# ML estimates for materials that may not exist (not simulated directly)

ML-r2SCAN predicts that V3IrHf2 (P4/mmm) has an elastic stiffness constant C$_{33}$ of 247 GPa. ML-r2SCAN gives Ba$_{4}$TmGaH$_{7}$O$_{10}$ (P4/nmm) an elastic stiffness constant C$_{33}$ of 112 GPa. ML-r2SCAN+U gives Rb7Ni13OF31 (Aem2) an elastic stiffness constant C$_{33}$ of 97 GPa. ML-r2SCAN predicts that Sc3Rh4Ti (R-3m) has an elastic stiffness constant C$_{33}$ of 217 GPa. ML-r2SCAN gives Sc$_{5}$Cu$_{4}$Bi (P4/mmm) an elastic stiffness constant C$_{33}$ of 124 GPa. ML-r2SCAN predicts that ZrTiIn2 (P4/mmm) has an elastic stiffness constant C$_{33}$ of 153 GPa. ML-r2SCAN gives MgSc$_{2}$HfS$_{6}$ (R3) an elastic stiffness constant C$_{33}$ of 130 GPa. ML-r2SCAN gives CaZnPd$_{2}$Sn (I4mm) an elastic stiffness constant C$_{33}$ of 113 GPa. ML-r2SCAN+rVV10 predicts that La2In6Sn3Sb9As5 (P-1) has an elastic stiffness constant C$_{33}$ of 79 GPa. ML-r2SCAN gives Mg2CoMn (I-4m2) an elastic stiffness constant C$_{33}$ of 92 GPa. ML-r2SCAN predicts that Ba$_{2}$Pd$_{7}$Ga$_{12}$ (P$\bar{6}$) has an elastic stiffness constant C$_{33}$ of 139 GPa. ML-r2SCAN gives Tl2ZnSnS4 (I-42m) an elastic stiffness constant C$_{33}$ of 94 GPa. ML-r2SCAN+U gives Ac$_{3}$MoO$_{6}$ (R$\bar{3}$) an elastic stiffness constant C$_{33}$ of 150 GPa. ML-r2SCAN gives K$_{5}$As$_{3}$S$_{6}$O$_{4}$ (Ibca) an elastic stiffness constant C$_{33}$ of 35 GPa. ML-r2SCAN gives CuAl$_{2}$(P$_{2}$O$_{7}$)$_{2}$ (P2$_{1}$/c) an elastic stiffness constant C$_{33}$ of 161 GPa. ML-r2SCAN gives S$_{3}$NiSc$_{2}$Co$_{3}$ (P$\bar{6}$2m) an elastic stiffness constant C$_{33}$ of 210 GPa.